Estimates, from a fitted model

For each compound: ML-estimated fundamental band gap [electronvolts]; ML-estimated thermal conductivity [W/m·K]; ML-estimated mean atomic volume [Å³]; ML-estimated dielectric constant ε_∞
OH4C5Br2N: 3.1 1.61 13.5 3.00
AlSbHo0.1I5.9: 2.1 0.452 43 5.2
LiHgPSe3.88S0.12: 2.2 0.82 25 6.6
KBiTeI2: 0.9 0.412 40 8.4
AlAgGeSe4: 2.2 0.71 25 6.8
Sr3PrRhO6: 2.3 1.51 14.6 4.46
CoCe2(SO)2: 1.5 2.37 17.3 6.4
La2MnCuO6: 1.0 2.90 11.8 6.7
Zn3OS0.2Se1.8: 2.3 3.26 18.6 5.4
Rb0.98K0.02Cl: 8.3 2.37 36 2.19
KSbTe2: 0.50 0.80 35 12.8
Al0.67In0.33N: 3.5 20.2 11.9 4.73
NaBiSO: 1.5 1.20 19.5 6.8
CaGeN2: 3.7 13.4 13.2 4.92
GeIn4Se7: 1.7 0.92 27 7.7
RbVSe6: 1.2 0.70 28 6.9
Gd3.99Sm0.01Si2S3O7: 3.7 2.16 14.9 4.76
NaCeSe2: 2.2 1.71 28 4.79
SrTi0.65Zr0.35O3: 3.3 4.89 12.5 4.88
AgIn2NaSe4: 1.5 0.97 28 6.1
NaGa3Se5: 2.8 1.41 25 5.6
Cu1.862Ag0.098S: 1.9 0.76 15.7 9.4
Ag0.8Cu0.2I: 2.8 0.279 33 4.39
Mg(ScO2)2: 5.9 11.5 11.7 3.60
TmS4 (I4/m, #87): 2.0 2.75 22 5.9
SrCdGeSe0.04S3.96: 3.1 1.03 24 5.0
PrYS3: 2.3 1.55 23 6.8
Sr3MnRu2O9 (P63/mmc, #194): 0.55 2.07 12.2 7.6
BaLi6Te4: 2.8 1.76 26 5.2
Ce0.7Sm0.3O1.9: 3.1 6.2 13.6 5.2
SrCrSF: 1.2 3.54 17.9 5.7
K2O3: 1.9 1.70 17.9 2.69